Values estimated by a neural network for known or invented materials (not simulated directly).

Formula & Space group & Functional & Work function Φ [eV] \\
\hline
Y4CoN4(001) slab & P4/nmm, #129 & ML-DFT (r2SCAN) & 2.3 \\
NiPt3Ge2(100) slab & Ibam, #72 & ML-DFT (r2SCAN) & 4.9 \\
SbGa(100) slab & P4/mmm, #123 & ML-r2SCAN+rVV10 & 4.5 \\
NdPt2Al2(103) slab & I4/mmm, #139 & ML-DFT (r2SCAN) & 3.9 \\